tetragonal Na2SrHfH8 (space group #82); ML-HSE06; estimated energy band gap 3.61 eV
YTe2MoO6 (space group R3); ML-HSE06; estimated energy band gap 2.48 eV
monoclinic LiNdO2 (space group #14); ML-DD-r²SCANH (remark: 4f levels left out); estimated energy band gap 6.08 eV
CdO2 (space group P21/c); ML-HSE06; estimated energy band gap 2.87 eV
Dy2GaSe4S (space group I41/amd); ML-HSE06 (remark: 4f levels left out); estimated energy band gap 0.00 eV
monoclinic Cs3Na7Pu3NpCl24 (space group #15); ML-HSE06; estimated energy band gap 3.03 eV
monoclinic MgCd5O6 (space group #12); ML-HSE06; estimated energy band gap 1.32 eV
tetragonal V12Cr3Bi8S27 (space group #139); ML-HSE06; estimated energy band gap 0.12 eV
tetragonal CaCu6Ge2 (space group #123); ML-HSE06; estimated energy band gap 0.00 eV
MgCo2Mn4O12 (space group C2); ML-HSE06; estimated energy band gap 3.31 eV
rhombohedral K2Rb3NaU3O12 (space group #148); ML-HSE06; estimated energy band gap 3.91 eV
rhombohedral potassium hexabromotitanate(IV) (space group #148); ML-HSE06+D3; estimated energy band gap 2.66 eV